ML-DFT-r2SCAN gives a neutral S vacancy in ErSbS [Pnma, #62] (S-rich) a defect formation enthalpy ΔHf of 4.11 eV.
ML-DFT-r2SCAN gives Pd₁₂Au₃P [P4/mmm, #123] an estimated energy band gap of 0.00 eV.
ML-DFT-r2SCAN predicts that a neutral O vacancy in Ca₁₁CdO₁₂ [Cmce, #64] (O-rich) has a defect formation enthalpy ΔHf of 5.67 eV.
ML-DFT-r2SCAN predicts that an OsZr/HfSiO₄ gate stack, interfacial oxygen 2 nm⁻² (remark: a learned potential made the glass; this method failed a lab check) has an effective work function of 4.04 eV.
ML-DFT-HSE06 gives TlFeAs₃O₆ [P31c, #159] an ε_inf of 3.80.
ML-r2SCAN+rVV10 predicts that the interchange of one P atom and one Ca atom in Sr₃Ca₃Mg₄CuP₇ [Cmc2₁, #36] (charge: 0) has an antisite pair formation energy (nearby sites) of 4.97 eV.
ML-r2SCAN+rVV10 gives Si₀.₅₅Li₀.₂₃Ta₀.₂₂O₁.₇₆₅ glass (remark: a learned potential made the glass) an elastic modulus (E) of 69 GPa.
ML-DFT-r2SCAN predicts that Sc₅Si₃ on a Si(110) substrate, with Sr segregated at the interface has an interface energy of 0.55 J/m^2.
ML-DFT-r2SCAN gives the (103) surface plane of Sr₂CaAsN [P4/mmm, #123] a surface energy per unit area of 0.79 J/m^2.
ML-r2SCAN+rVV10 predicts that Si₀.₈Ta₀.₂OxNy glass (N/(N+O) = 0.6) (remark: a learned potential made the glass) has an elastic modulus (E) of 163 GPa.
ML-r2SCAN+U gives MgW₂O₅ [Cmcm, #63] (at 300 K) a lattice thermal conductivity κ_pure of isotopically pure material of 7.3 W/(m K).
ML-DFT-r2SCAN predicts that an isolated P solute atom in Mn [Fm3̄m, #225] has a solution energy E_sol (elemental solute reference) of -0.69 eV.
ML-r2SCAN+rVV10 with HSE06 band edges predicts that half-Heusler DyNiSb(110) deposited on monoclinic ZrO₂(111) (remark: 4f levels left out) has a valence band offset of DyNiSb with respect to ZrO₂ of 4.04 eV.
ML-DFT-PBEsol predicts that Tm₂Cu₂₄Si₇TeS [Imm2, #44] has a shear modulus G of 63 GPa.
ML-r2SCAN+U gives Mn₂Nb₂Ni₄Se₃O₂₂ [Pbcn, #60] an effective mass of holes of 10.5 m0.
ML-r2SCAN+rVV10 gives a neutral Na vacancy in Na3AuTe2 [R-3c] (Na-rich) a defect formation enthalpy ΔHf of 2.72 eV.